compound, space group, case, method, remark, result
Ca₄SnTe₅, No. 87, -, ML-r²SCAN, -, hole effective mass 0.44 m0
zinc in ruthenium at 450 K, -, -, ML-r²SCAN, -, grain boundary segregation free energy -0.47 eV
(001)-oriented Zr₅TiPd₄ surface, No. 123, -, ML-r²SCAN, -, E_surf 1.63 J/m2
BaLaAlTiO6, Pca21, "neutral O vacancy, O-rich", ML-r²SCAN, -, E_form 5.99 eV
B₃₂H₃₆AcO₄, No. 2, -, ML-HSE06, -, predicted Eg 3.10 eV
(01-12)-oriented GdMnNi₄ surface, No. 166, -, ML-RPBE, -, RPBE adsorption energy of N -0.75 eV
Ag₂AuRhS₄, No. 55, "Pd dopant on an Ag site (Pd(Ag)), at the defect's most favorable μ limit", ML-r²SCAN with HSE06 band edges, further charges may be stable, formation energy ΔEf with the Fermi level at the center of the bandgap 0.92 eV
glassy Si₂₂As₅₈Te₂₀, -, -, ML-r²SCAN+rVV10, a learned potential made the glass, ΔE_form 0.06 eV per atom
Ca2YAg9, P-6m2, (0001) surface, ML-r²SCAN, -, E_surf 0.83 J/m2
amorphous Mg76Ge24 oxide, -, -, ML-r²SCAN, a learned potential made the glass, static dielectric constant ε0 10.0
KCuTa2O6, I-4m2, (114) surface, ML-r²SCAN, -, ionization potential (IP) 4.34 eV
FeGa2S4, I-42m, -, ML-r²SCAN, -, "isotopically pure average lattice thermal conductivity at room temperature (r2SCAN, BTE) 17.4 W/m·K"
stack of two InLaS₃ monolayers, -, -, ML-r²SCAN+rVV10, this method failed a lab check, work of adhesion (Wad) 0.370 J/m2
Na₄SeO₄, No. 82, -, ML-HSEsol, -, predicted Eg 4.11 eV
(101)-oriented Bi₂ZnO₄ surface, No. 68, from the bulk band edges, ML-r²SCAN, -, ionization potential (IP) 5.31 eV
cubic SrTiO₃ (100)/cubic Ir (100) junction, -, -, ML-r²SCAN+rVV10, this method failed a lab check, ideal work of separation (W_sep) 2.42 J/m2